All values below are estimates from a machine-learned model of what the named method would give, not calculations or measurements. Some random noise has been added.

With the ML-estimated HSE06 functional, the neutral-state binding energy for an extra B atom between lattice sites as a nearest neighbour of the Au_i defect in MoS2 (P63/mmc) works out to 0.9 eV.
This section concerns the Ga_Be substitutional defect directly beside Sc on the Be sublattice in wurtzite BeO, whose binding energy (separated minus paired, all defects neutral) in ML-estimated HSE06 is about 0.7 eV.
For the first-neighbour pair formed by one C atom in an interstitial position and a single vanadium atom replacing Mg in rock-salt MgO (remark: all defects neutral), the ML-estimated HSE06 defect-pair binding energy is 5.7 eV.
The predicted pair binding energy (energy of the isolated neutral defects minus that of the neutral pair) for one O atom in place of a host N atom in the first coordination shell of substitutional Ge on the Si site in Si3N4 (P63/m), using ML-estimated HSE06, is about 0.95 eV.
The short answer is that the ML-estimated HSE06 binding energy (drop in energy from two distant neutral defects to one neutral pair) for Ca on the Ge sublattice and the Mn_i defect side by side in quartz-type GeO2 is 7.8 eV.
